Properties predicted by machine learning for real and hypothetical materials (not calculations):

Task: estimate the ML-hybrid DFT (HSE06) result for monoclinic BeBi3Cs3Se7 (P2/m).
Answer: predicted band gap 1.67 eV

Q: What does ML-hybrid DFT (HSE06) give for K3Bi2(PO4)3 (C2/c)?
A: The predicted band gap is 5.43 eV.

Q: What does ML-hybrid DFT (HSE06) give for monoclinic AsIn2Na2Pb2Sb5 (Pm)?
A: The predicted band gap is 0.46 eV.

Q: What does ML-hybrid DFT (HSE06) give for RbLi2PSe4 (I-42m)?
A: The predicted band gap is 2.45 eV.

Q: What does ML-G0W0 with spin-orbit coupling give for Cs6CaScAsPb4F16 (C2/c)?
A: The predicted band gap is 3.84 eV.

Q: What does ML-hybrid DFT (HSE06) give for monoclinic Be8Cd7EuSe8Te8 (Pm)?
A: The predicted band gap is 1.77 eV.

Task: estimate the ML-hybrid DFT (HSE06) result for triclinic BGeLiO8V2 (P-1).
Answer: predicted band gap 2.85 eV

Q: What does ML-hybrid DFT (HSE06) give for orthorhombic MnMoO10SbScSr2 (Pmmn)?
A: The predicted band gap is 2.17 eV.

Q: What does ML-hybrid DFT (HSE06) give for tetragonal AgAu3Ba2Sb4 (P-4m2)?
A: The predicted band gap is 0.00 eV.

Q: What does ML-GW (G₀W₀@r2SCAN) give for triclinic Ac2CoO6Y (P1)?
A: The predicted band gap is 2.50 eV.

Q: What does ML-hybrid DFT (HSE06) give for monoclinic F10O2Rb4WZn2 (Pm)?
A: The predicted band gap is 4.74 eV.

Task: estimate the ML-hybrid DFT (HSE06) result for triclinic Bi4InP3Te12 (P-1).
Answer: predicted band gap 0.85 eV

Q: What does ML-hybrid DFT (HSE06) give for monoclinic Mo16O64TiZr7 (C2/m)?
A: The predicted band gap is 4.24 eV.

Task: estimate the ML-hybrid DFT (HSE06) result for monoclinic O6Pb2Pd (C2/m).
Answer: predicted band gap 1.99 eV

Task: estimate the ML-hybrid DFT (HSE06) result for cubic GeIr2Zr (Fm-3m).
Answer: predicted band gap 0.00 eV

Q: What does ML-hybrid DFT (HSE06) give for triclinic Br7F9Pt4 (P1)?
A: The predicted band gap is 2.18 eV.